Surrogate-model predictions

Compound & Space group & Case & Method & Remark & Result \\
\hline
monoclinic HfO2 & P21/c & single Be atom replacing Hf and the Zr-on-Hf substitution side by side & ML-predicted HSE06 & shallow levels aren't counted & 0/-2 charge-state transition energy above the VBM 1.4 eV \\
m-ZrO2 & - & Na_Zr-H_i complex & ML-predicted HSE06 & - & charge-neutral pair binding energy 5.61 eV \\